Output of a DFT surrogate for known or invented materials.

When Sc3OTe2 (01-12) (No. 166) is calculated with ML-RPBE, the DFT-RPBE adsorption energy E_ads of N is -1.61 eV.
We ran ML-r2SCAN+rVV10 on K3Np3HfS8 (No. 1) (temperature: 300) and found that its κL (avg., isotopically pure, 300 K, r2SCAN-BTE) is 2.05 W m-1 K-1.
When MnCo4Zn (No. 156) is calculated with ML-r²SCAN, the free-carrier plasma frequency is 5.86 eV.
We ran ML-r2SCAN+rVV10 with HSE06 band edges on the Ag(100)/MoSe2(0001) contact (remark: this method failed a lab check) and found that its φBn is 0.41 eV.
When the interface of ZnS1−xTex (x = 0.3125) with AlxGa1−xAs (x = 0.9375) on Zn0.625Cd0.375Se(001) is calculated with ML-HSE06 + spin-orbit coupling (remark: this method failed a lab check), the band offset VBM(ZnS0.6875Te0.3125) − VBM(Al0.9375Ga0.0625As) is -0.11 eV.
We ran ML-r2SCAN with HSE06 band edges on Vac_Na in Na4UO5 (No. 87) (remark: further charges may be stable) and found that its (0/-) level relative to the valence band maximum is 0.97 eV.
When PdC4N2H6Br2 (10-2) (No. 14) is calculated with ML-r²SCAN, the E_vac − E_VBM is 6.06 eV.
When the amorphous SrO/Si insulator-semiconductor interface is calculated with ML-r2SCAN with hybrid band edges (remark: a learned potential made the glass; this method failed a lab check), the conduction-band offset ΔEc (barrier for electrons) is 0.71 eV.